Machine-learning estimates, not calculations

We ran surrogate HSE06 on Li on Hf's site next to Nb on Hf's site in baddeleyite-type HfO2 and found that its binding energy (positive if they attract) (Fermi level at mid-gap) is 1.01 eV. When Ca on Si's site next to Hf on Si's site in beta-Si3N4 is calculated with estimated HSE06, the binding energy of the pair in charge state -2 is 0.14 eV. When one Be atom in an interstitial position directly beside Be on the Si sublattice in α-quartz SiO2 is calculated with surrogate HSE06, the complex binding energy, Be_Si(-1) + Be_i(+2) → Be_Si–Be_i(+1) is 4 eV. When B on the Si site next to a Sr atom occupying a Si site in 4H-SiC is calculated with surrogate HSE06, the binding energy (Fermi level at mid-gap) is 0.66 eV. When interstitial Co and one N atom in an interstitial position on neighbouring sites in diamond is calculated with surrogate HSE06, the binding energy for all-neutral constituents is 3.99 eV. We ran ML-HSE06 on interstitial Ga next to interstitial O in wurtzite GaN and found that its energy released by the reaction Ga_i(+1) + O_i(-2) → Ga_i–O_i(-1) is 1.94 eV. We ran surrogate HSE06 on a nearest-neighbor pair of an extra, interstitial Cu atom and a Cr interstitial in silicon and found that its binding energy of the pair in charge state 0 is 0.66 eV. When W on Be's site next to interstitial H in bromellite (BeO) is calculated with estimated HSE06, the binding energy of the +1 complex is 3.21 eV.